Ti4Au2C3 (P-3m1) was studied in ML-DFT (r2SCAN), where its reflectance at a wavelength of 650 nm equals 52.6 %. Within ML-DFT (r2SCAN), MoMn (Pm-3m, no. 221) is found to have a reflectance at a wavelength of 650 nm of 57.5 %. Within ML-DFT (r2SCAN), Ni2AuP2 (Pbcm, no. 57) is found to have a reflectance at a wavelength of 650 nm of 56.2 %. Within ML-DFT (r2SCAN), Y2IrRu3 (R-3m, no. 166) is found to have a reflectance at a wavelength of 650 nm of 70.9 %. Within ML-DFT (r2SCAN), SrIrN (P4_2/mmc, no. 131) is found to have a reflectance at a wavelength of 650 nm of 54.4 %. ZnZrRh2 (P4/mmm, no. 123) was studied in ML-DFT (r2SCAN), where its reflectance at a wavelength of 650 nm equals 53.6 %. Within ML-DFT (r2SCAN), Li3La2Hf4Si2Ni7 (P1) is found to have a reflectance at a wavelength of 650 nm of 51.9 %. Within ML-DFT (r2SCAN), Ni7Ir3P4 (C2/m, no. 12) is found to have a reflectance at a wavelength of 650 nm of 53.7 %. Within ML-DFT (r2SCAN), Hf2Pt9As (P4/mmm) is found to have a reflectance at a wavelength of 650 nm of 54.3 %. Na3AgRh4 (P4/mmm) was studied in ML-DFT (r2SCAN), where its reflectance at a wavelength of 650 nm equals 62.5 %. Within ML-DFT (r2SCAN), Cu2NbC2 (P4/mbm, no. 127) is found to have a reflectance at a wavelength of 650 nm of 48.7 %. Within ML-DFT (r2SCAN), Zr2TiZnN (P4/mmm) is found to have a reflectance at a wavelength of 650 nm of 50.5 %. Within ML-DFT (r2SCAN), ZrYGa2 (Cmcm, no. 63) is found to have a reflectance at a wavelength of 650 nm of 48.2 %. Ga3SbPd2Zn3 (P-62m) was studied in ML-DFT (r2SCAN), where its reflectance at a wavelength of 650 nm equals 71.8 %. Mg5Ag4Zn (P4/mmm) was studied in ML-DFT (r2SCAN), where its reflectance at a wavelength of 650 nm equals 78.9 %. Within ML-r2SCAN+rVV10, Au4ScBi2Sb (I4/mmm, no. 139) is found to have a reflectance at a wavelength of 650 nm of 73.7 %.